Calculated results with some random noise added

| Crystal | Space group | System | Functional | Remark | Result |
|---|---|---|---|---|---|
| monoclinic HfO2 | P21/c | single In atom replacing Hf paired with one Li atom in an interstitial position at nearest-neighbour distance | approximate HSE06 | - | binding energy in the neutral charge state 5.12 eV |
| c-BN | - | C_N-C_N pair | approximate HSE06 | - | defect-pair binding energy for C_N(0) + C_N(0) → C_N–C_N(0) 1.11 eV |
| α-quartz SiO2 | - | Mg at a site normally held by Si and a single Ge atom replacing Si on neighbouring sites | approximate HSE06 | the host may rearrange around Mg_Si(0) | defect-pair binding energy for Ge_Si(0) + Mg_Si(0) → Ge_Si–Mg_Si(0) 0.62 eV |
| HfZrO4 | Pc | complex of a magnesium atom occupying a hafnium site and a hydrogen atom at an interstitial site, an ordered alloy | approximate HSE06 | - | binding energy at E_F = mid-gap 0.79 eV |
| wurtzite ZnO | - | first-neighbour pair formed by N at a site normally held by O and substitutional Ag on the Zn site | approximate HSE06 | - | energy gain upon Ag_Zn(-1) + N_O(0) → Ag_Zn–N_O(-1) 0.96 eV |
| diamond cubic Si | - | Ag on Si's site next to interstitial H | approximate HSE06 | - | binding energy (positive if they attract) (Ag_Si(-1) + H_i(+1) → Ag_Si–H_i(0)) 1.73 eV |
| monoclinic ZrO2 | - | Cl_O substitution paired with a F_i interstitial | approximate HSE06 | F_i can rearrange into a lower defect | binding energy of the -1 complex 0.58 eV |
| wurtzite GaN | - | Ca on the Ga sublattice next to a vacancy left by a missing N atom | approximate HSE06 | - | complex binding energy for total charge 0 1.23 eV |
| diamond-cubic Ge | - | N_Ge-S_Ge complex | approximate HSE06 | - | equilibrium binding energy at the valence band's top 1.6 eV |
| bixbyite In2O3 | - | In monovacancy paired with substitutional W on the In site at nearest-neighbour distance | approximate HSE06 | the host may rearrange around W_In–v_In(+3) | energy gain upon W_In(+3) + v_In(0) → W_In–v_In(+3) 1.07 eV |
| zinc-blende CdTe | - | chlorine atom occupying a tellurium site beside arsenic replacing a tellurium atom | approximate HSE06 | - | binding energy (Fermi level at mid-gap) -0.2 eV |
| diamond | - | O substituting for C as a nearest neighbour of a single C vacancy | approximate HSE06 | - | binding energy associated with O_C(0) + v_C(0) → O_C–v_C(0) 5.13 eV |